formula & space group & functional & estimated band-gap energy [eV] \\
\hline
Li₄Co₃Ti₃Ta₂O₁₆ & Cm & ML-r2SCAN+U & 2.27 \\
Ba3Ni7Au2 & R-3m & ML-r²SCAN & 0.00 \\
HfTeO & P3m1 & ML-r2SCAN+rVV10 & 0.13 \\
CoPt₂RhS₅ & Imm2 & ML-r2SCAN+U & 0.00 \\
BaNi & P6₃/mmc & ML-r2SCAN+rVV10 & 0.00 \\
BeNiRuO₄ & Imma & ML-r2SCAN+U & 0.26 \\
Cd₂PdV₂O₈ & P2₁/c & ML-r2SCAN+rVV10 & 1.79 \\
InCrSiO₅ & Pnma & ML-r²SCAN & 2.34 \\